Estimated by a model fitted to DFT

With ML-estimated r2SCAN+rVV10, we obtain for TaS₂ (0001) on top of YbIn (100) a work of separation per unit area of 2.4 J m⁻².
Calculations on MoO₂ (1̄01) with a RuAl (110) overlayer with ML-estimated r2SCAN+rVV10 (remark: this method has passed no lab check, and failed one on pairs that react) yield an interface separation energy of 1.9 J m⁻².
Calculations on P4/mmm MnAl(001) on R-3m AgScO2(01-12) with ML-estimated r2SCAN+rVV10 (remark: this method failed a lab check: work of separation) yield a work of separation per unit area of 2 J m⁻².
With ML-estimated r2SCAN+rVV10, we obtain for P4/nmm InBi(102) on P63/m Nb3Te4(10-10) a work of separation per unit area of 0.9 J m⁻².
With ML-estimated r2SCAN+rVV10, we obtain for O-terminated PdCoO₂ (0001) with an Al (111) overlayer (remark: this method has passed no lab check, and failed one on pairs that react) an interface separation energy of 4.6 J m⁻².
With ML-estimated r2SCAN+rVV10, we obtain for Pnma TiSi(210) on Fm-3m Ac(111) a work of separation per unit area of 2.1 J m⁻².
Calculations on Pd (111) on top of Ti₅Te₄ (110) with ML-estimated r2SCAN+rVV10 yield a work of separation per unit area of 2.5 J m⁻².
Calculations on TiNiSn (110) on top of Li₂CeP₂ (0001) with ML-estimated r2SCAN+rVV10 yield a work of separation per unit area of 1.3 J m⁻².
With ML-estimated r2SCAN+rVV10, we obtain for Pd₇Se₄ (100) on top of YbHg (100) a work of separation per unit area of 3.3 J m⁻².
Calculations on Cmcm YSi(111) on P42/n Zr3Ge(100) with ML-estimated r2SCAN+rVV10 yield a work of separation per unit area of 2.5 J m⁻².
With ML-estimated r2SCAN+rVV10, we obtain for HfH₂ (112) on top of InAs (110) (remark: this method failed a lab check: work of separation) a work of separation per unit area of 1.2 J m⁻².
Calculations on ZrRh₃ (110) on top of Ti₂N (110) with ML-estimated r2SCAN+rVV10 yield a work of separation per unit area of 5.4 J m⁻².
Calculations on Pnma NiSi(011) on P63/mmc Pt2Si3(0001) with ML-estimated r2SCAN+rVV10 yield a work of separation per unit area of 2.6 J m⁻².
Calculations on CaZrO₃ (010) on top of InGaN₂ (100) [wurtzite (11-20)] with ML-estimated r2SCAN+rVV10 yield a work of separation per unit area of 2.6 J m⁻².
Calculations on KLaO₂ (0001) on top of LaSeF (101̄2) with ML-estimated r2SCAN+rVV10 yield a work of separation per unit area of 0.4 J m⁻².
With ML-estimated r2SCAN+rVV10, we obtain for PtCoO₂ (0001) on top of Ag (110) a work of separation per unit area of 3.3 J m⁻².
Calculations on PtSi (100) on top of cubic ZrO₂ (111) with ML-estimated r2SCAN+rVV10 (remark: this method failed a lab check: work of separation) yield a work of separation per unit area of 1.8 J m⁻².
With ML-estimated r2SCAN+rVV10, we obtain for Na(110) on TiSi-ended Ti5Si3(10−11) (Mn5Si3 structure) (remark: this method has passed no lab check, and failed one on pairs that react) an interface separation energy of 1.2 J m⁻².
With ML-estimated r2SCAN+rVV10, we obtain for R-3m RbTbSe2(10-11) on Pna21 ZnGeN2(100) a work of separation per unit area of 0.6 J m⁻².
With ML-estimated r2SCAN+rVV10, we obtain for Cu₂SnTe₃ (101) on top of WN (0001) a work of separation per unit area of 2.4 J m⁻².
With ML-estimated r2SCAN+rVV10, we obtain for Ti₂O (101̄0) on top of SmRh (100) a work of separation per unit area of 4.7 J m⁻².
Calculations on ZrPtGe (100) on top of ZnGeAs₂ (100) with ML-estimated r2SCAN+rVV10 (remark: this method failed a lab check: work of separation) yield a work of separation per unit area of 2.9 J m⁻².
With ML-estimated r2SCAN+rVV10, we obtain for K₂PtS₂ (011) on top of ilmenite-type CaSnO₃ (011̄2) a work of separation per unit area of 0.6 J m⁻².
Calculations on P63/mcm Y5Si3(10-10) on P2/c ZnWO4(010) with ML-estimated r2SCAN+rVV10 (remark: this method failed a lab check: work of separation) yield a work of separation per unit area of 2.2 J m⁻².
Calculations on Ca₂GeO₄ (010) on top of CdP₂ (110) with ML-estimated r2SCAN+rVV10 yield a work of separation per unit area of 1.1 J m⁻².
With ML-estimated r2SCAN+rVV10, we obtain for Hf₅Ge₃ (101̄1) on top of CuS₂ (110) a work of separation per unit area of 4 J m⁻².
With ML-estimated r2SCAN+rVV10, we obtain for MoB (001) on top of TiH₂ (101) a work of separation per unit area of 3.2 J m⁻².
Calculations on SrCuAs (0001) on top of CaMg₂As₂ (0001) with ML-estimated r2SCAN+rVV10 yield a work of separation per unit area of 1.2 J m⁻².
Calculations on PrH₂ (110) on top of AlP (110) with ML-estimated r2SCAN+rVV10 (remark: this method failed a lab check: work of separation) yield a work of separation per unit area of 1.8 J m⁻².
Calculations on ScB₂ (112̄0) on top of trigonal SiO₂ (101̄0) with ML-estimated r2SCAN+rVV10 (remark: this method failed a lab check: work of separation) yield a work of separation per unit area of 3.3 J m⁻².
Calculations on Pm-3m FeCo(110) on F-43m AlP(100) with ML-estimated r2SCAN+rVV10 (remark: this method failed a lab check: work of separation) yield a work of separation per unit area of 2.5 J m⁻².
Calculations on Ag (111) on top of bcc W (110) with ML-estimated r2SCAN+rVV10 yield a work of separation per unit area of 3.1 J m⁻².